compound, symmetry, theory, adsorption energy of S by HSE06+D4 [eV]
In2IrSm (2 0 1), Cmcm, an ML model of the study of adsorption in HSE06+D4 (starting from r2SCAN's structures), -2.23